AgAlO2 (space group Pna21, #33), O_i center
functional: ML-r2SCAN with HSE06 band edges
remark: further charges may be stable
transition level above valence band (+1/0): 0.81 eV

Na6SrCeF10 (space group Fm-3m, #225)
functional: ML-r²SCAN
energy of formation: -3.25 eV/atom